ML-r2SCAN+rVV10 gives Ba2SrGa2Sb4 [C2/m] (remark: without LO-TO splitting) a top zone-centre optical mode of 206 1/cm.
ML-DFT (r2SCAN) gives LiCaZnAlO4 [I-4] (remark: without LO-TO splitting) a top zone-centre optical mode of 745 1/cm.
ML-r2SCAN+rVV10 gives lithium metaborate dihydrate [P2$_1$/c, No. 14] (remark: without LO-TO splitting) a top zone-centre optical mode of 3703 1/cm.
ML-DFT (r2SCAN) predicts that HfNb$_3$Ge$_4$ [Pm$\bar{3}$m, No. 221] (remark: without LO-TO splitting) has a top zone-centre optical mode of 236 1/cm.
ML-r2SCAN+rVV10 predicts that CdRbBr$_3$ [Pnma, No. 62] (remark: without LO-TO splitting) has a top zone-centre optical mode of 180 1/cm.
ML-r2SCAN+U+rVV10 predicts that dibismuth trimolybdenum dodecaoxide [Pbcn, No. 60] (remark: without LO-TO splitting) has a top zone-centre optical mode of 972 1/cm.
ML-r2SCAN+U predicts that Al$_2$SeO$_4$ [Pnma, No. 62] (remark: without LO-TO splitting) has a top zone-centre optical mode of 850 1/cm.
ML-DFT (r2SCAN) predicts that Be15MoO16 [Cm] (remark: without LO-TO splitting) has a top zone-centre optical mode of 992 1/cm.
ML-r2SCANh gives Sr3Ce2Mg3Sn3O16 [P3m1] (remark: without LO-TO splitting) a top zone-centre optical mode of 731 1/cm.
ML-DFT (r2SCAN) predicts that KLaCr2O8 [P21/c] (remark: without LO-TO splitting) has a top zone-centre optical mode of 1007 1/cm.
ML-DFT (r2SCAN) predicts that Gd$_3$BiO$_7$ [Cmcm, No. 63] (remark: without LO-TO splitting) has a top zone-centre optical mode of 691 1/cm.
ML-r2SCAN+U predicts that KDyCu6O8 [Pca21] (remark: without LO-TO splitting) has a top zone-centre optical mode of 646 1/cm.
ML-DFT (r2SCAN) predicts that Ca$_3$ZnCoO$_6$ [R$\bar{3}$c, No. 167] (remark: without LO-TO splitting) has a top zone-centre optical mode of 632 1/cm.
ML-r2SCAN+rVV10 predicts that AlCd$_2$CoCuTe$_4$S [P$\bar{1}$, No. 2] (remark: without LO-TO splitting) has a top zone-centre optical mode of 431 1/cm.
ML-r2SCAN+rVV10 gives NaTlTe [Pnma, No. 62] (remark: without LO-TO splitting) a top zone-centre optical mode of 154 1/cm.
ML-DFT (r2SCAN) gives Cu3MnSe2Sb2 [C2] (remark: without LO-TO splitting) a top zone-centre optical mode of 216 1/cm.
ML-DFT (r2SCAN) predicts that Ge$_{17}$B$_{18}$ [Cm, No. 8] (remark: without LO-TO splitting) has a top zone-centre optical mode of 919 1/cm.
ML-DFT (r2SCAN) predicts that CaSmGa$_4$ [F$\bar{4}$3m, No. 216] (remark: without LO-TO splitting) has a top zone-centre optical mode of 212 1/cm.
ML-DFT (r2SCAN) predicts that Cs$_3$Nb$_2$AsO$_6$F$_6$ [P2/c, No. 13] (remark: without LO-TO splitting) has a top zone-centre optical mode of 971 1/cm.
ML-DFT (r2SCAN) predicts that La$_4$Sn$_2$O [I4/mmm, No. 139] (remark: without LO-TO splitting) has a top zone-centre optical mode of 298 1/cm.
ML-DFT (r2SCAN) predicts that Ca$_4$OF$_6$ [P4$_2$/nmc, No. 137] (remark: without LO-TO splitting) has a top zone-centre optical mode of 491 1/cm.
ML-DFT (r2SCAN) gives Ag$_2$PdF$_4$ [R32, No. 155] (remark: without LO-TO splitting) a top zone-centre optical mode of 478 1/cm.
ML-DFT (r2SCAN) predicts that Mn$_7$Cl$_2$F$_{12}$ [F222, No. 22] (remark: without LO-TO splitting) has a top zone-centre optical mode of 443 1/cm.
ML-DFT (r2SCAN) gives Cu$_4$BeSi$_{10}$O$_{25}$ [Ccc2, No. 37] (remark: without LO-TO splitting) a top zone-centre optical mode of 1287 1/cm.